formula & space group & functional & remark & result \\
\hline
rhombohedral MgFe$_{2}$ZrO$_{6}$ & R3, No. 146 & ML-r2SCAN & - & ε$_{s}$ 21 \\
β-Al1.25In0.25Ga0.5O3/β-Al0.75In0.25GaO3 on β-Al0.25Ga1.75O3(001) & - & an ML model of a dielectric-dependent hybrid + SOC & this method failed a lab check & CBO (second layer − the first layer) -0.2 eV \\
orthorhombic Ba$_{4}$InFe$_{3}$Br$_{4}$O$_{12}$ & Pna2$_{1}$, No. 33 & ML-r²SCAN+U+rVV10 & - & estimated band gap 0.9 eV \\
Zn$_{x}$Cd$_{1-x}$Te (x = 0.0625)/Hg$_{0.3125}$Mg$_{0.6875}$Se$_{0.3125}$Te$_{0.6875}$ heterojunction on MgS(001) & - & ML-HSE06 + SOC & this method failed a lab check & CBO (second layer − the first layer) 0.0 eV \\